Estimates, from a fitted model

# ML-estimated formation enthalpy [eV/at.]; ML-estimated incompressibility [GPa]; ML-estimated polycrystalline Young's modulus [GPa]
NbAl1.1Cu0.9 = -0.38, 162, 226
Pt₂TiTe = -0.70, 152, 96
Pd₂TaIn = -0.44, 166, 122
Au₀.₈Nb₀.₂ = -0.06, 171, 113
ErNbS4 = -1.56, 76, 74
Cd₂C = 0.58, 94, 112
V₂Fe₂Se₇ [P2₁/c] = -0.60, 35.9, 49.4
ZnCu2Br4O13 = -0.30, 25.0, 40.0
Pr₂Mn₁₇ = -0.05, 93, 146
Gd₂NiSn₂ [C2/m] = -0.76, 77, 104
Cs3CdGeCl9 = -1.74, 14.6, 19.7
In2Ru4O11 = -1.30, 215, 203
In₂SnGe₂Te₆ = -0.28, 32.5, 39.4
Mn₃CuO₇ [R3̄] = -1.69, 128, 155
ZrCu₂ = -0.17, 123, 119
Cd₆Te₅Se = -0.54, 43.2, 39.6